ML estimates for real and hypothetical materials (not first-principles results):

Calculations on Hf6O36Sr12TiZr5 (space group P4/mmm) with ML-r2SCAN, of the electrons alone, at long wavelengths yield a Δn of 0.008.

Calculations on Ga2HgSTe3 (space group P1) with ML-r2SCAN and r2SCAN+rVV10 yield a Δn of 0.153.

Calculations on spinel Al2MgSe4 with ML-r2SCAN and r2SCAN+rVV10 yield a Δn of 0.002.

With ML-r2SCAN, of the electrons alone, at long wavelengths, we obtain for CdNaP2SbSr3 (space group P-1) a Δn of 0.181.

With ML-r2SCAN, of the electrons alone, at long wavelengths, we obtain for BaGeN2 (space group P41212) a Δn of 0.046.

Calculations on MgMoN2 (space group Pna21) with ML-PBEsol, of the electrons alone, at long wavelengths yield a Δn of 0.911.

Calculations on Rh2S4Sr (space group Fd-3m) with ML-r2SCAN and HSE06 yield a Δn of 0.062.

Calculations on GeOCl (space group Pmmn) with ML-r2SCAN+U+rVV10 and HSE06 yield a Δn of 0.222.

Calculations on AgI8K3Zn2 (space group Pmn21) with ML-r2SCAN and r2SCAN+rVV10 yield a Δn of 0.044.

Calculations on Li3CN2 (space group P21/c) with ML-HSE06 hybrid DFT yield a Δn of 0.249.

With ML-HSE06 hybrid DFT, we obtain for O8SrV2Zr (space group C2/m) a Δn of 0.095.

With ML-r2SCAN+U+rVV10 and HSE06, we obtain for S6SnZr2 (space group P-3m1) a Δn of 0.770.

Calculations on Er3F3Mo5O24Tl4 (space group P-1) with ML-HSE06 hybrid DFT yield a Δn of 0.061.

Calculations on Al8BaBeO16Zn2 (space group Pna21) with ML-HSE06, of the electrons alone, at long wavelengths yield a Δn of 0.011.

With ML-HSE06 hybrid DFT, we obtain for Cl5CrKNa (space group P-1) a Δn of 0.054.

With ML-HSE06 hybrid DFT, we obtain for La2S6W (space group Pmn21) a Δn of 0.088.

Calculations on As2Ga3Se3V (space group P1) with ML-r2SCAN and r2SCAN+rVV10 yield a Δn of 0.167.

Calculations on lithium strontium orthosilicate (space group P3121) with ML-r2SCAN meta-GGA yield a Δn of 0.009.

With ML-HSE06 hybrid DFT, we obtain for MoO7Ta2 (space group C2/c) a Δn of 0.235.

With ML-HSE06 hybrid DFT, we obtain for Ga2NbO12PtTaZr (space group P21) a Δn of 0.138.

With ML-r2SCAN and r2SCAN+rVV10, we obtain for PdRb2Se2 (space group Immm) a Δn of 0.987.

Calculations on yttrium phosphate (space group P4bm) with ML-PBE0, of the electrons alone, at long wavelengths yield a Δn of 0.055.

Calculations on CsYSe2 (space group P63/mmc) with ML-r2SCAN, of the electrons alone, at long wavelengths yield a Δn of 0.150.

Calculations on O8SnSrV2 (space group P-3m1) with ML-HSE06 hybrid DFT yield a Δn of 0.067.

With ML-r2SCAN+U and HSE06, we obtain for Li6MgNiCr6O14 (space group I-43m) a Δn of 0.082.

Calculations on Sr2DyTaO6 (space group P21/c) with ML-HSE06 hybrid DFT yield a Δn of 0.011.

Calculations on ordered Ga0.2Al0.8Sb (space group Imm2) with ML-r2SCAN and r2SCAN+rVV10 yield a Δn of 0.006.

Calculations on Ba3GeSe7 (space group Imm2) with ML-r2SCAN and r2SCAN+rVV10 yield a Δn of 0.096.

With ML-HSE06 hybrid DFT, we obtain for In2MgS2Se2 (space group C2) a Δn of 0.038.

Calculations on F2LaMgO4SrTa (space group P21) with ML-HSE06, of the electrons alone, at long wavelengths yield a Δn of 0.231.

Calculations on CuO8P2Pd (space group P-1) with ML-PBEsol+U yield a Δn of 0.408.

Calculations on C30H34N8O8 (space group P-1) with ML-HSE06 hybrid DFT yield a Δn of 0.329.